ML-r²SCAN gives the (0 1 0) Co4Cd surface (Cmcm) an E_vac − EF of 4.07 eV.

ML-r²SCAN+rVV10 with HSE06 band edges predicts that Ag (111) on top of NaF (001) (rock salt structure) has an n-type barrier height of 4.25 eV.

ML-r²SCAN+rVV10 predicts that P-3m1 TiTe2(0001) on P-3m1 La2O3(0001) (remark: this method failed a lab check) has a W_sep of 0.37 J m-2.

ML-HSE06 predicts that Sc6CoInSb (P-6) has an estimated band gap of 0.00 eV.

ML-r²SCAN predicts that SrNi13SnGe4 (Pm-3m) has an estimated band gap of 0.00 eV.

ML-r²SCAN predicts that Sr4CaTm2Sn3O14 (Pnma) has an ε∞ of 3.79.

ML-r²SCAN gives the YC2/AlN (0001) contact an interfacial energy per unit area (γ_int) of 1.57 J m-2.

ML-HSE06 predicts that Bi2Se2O (Pnma) has an ε∞ of 11.5.

ML-r²SCAN+U predicts that one oxygen and one zinc atom with their lattice sites swapped in ZnMnO2 (P3m1) (charge: 0) has a total energy change on exchanging the positions of two nearby atoms of 7.09 eV.

ML-HSEsol predicts that Re3Si4Te3 (Im-3m) (remark: without LO-TO splitting) has a top zone-centre optical mode of 408 cm-1.

ML-r²SCAN+rVV10 gives Ni (001) on top of Hf-ended HfB2 (0001) (aluminium diboride structure) (remark: this method failed a lab check) a W_sep of 5.51 J m-2.

ML-r²SCAN predicts that lithium indium selenide (I-42d) has an isotopically pure average lattice thermal conductivity at 300 K (r2SCAN, BTE) of 6.8 W/m·K.